At the ML-r2SCAN+rVV10 level, a PdPtBi₆(100) slab in C2/m, No. 12 shows a surface energy of 0.6 J/m2.

At the ML-r²SCAN level, an Y₃InN(221) slab in Pm3̄m, No. 221 shows a surface energy of 1.5 J/m2.

According to ML-r²SCAN, a Ba₂CaCu₂(110) slab in Pmmn, No. 59 has a surface energy of 0.4 J/m2.

According to ML-r²SCAN, a VTi₆Si(112) slab in Cmmm, No. 65 has a surface energy of 2.1 J/m2.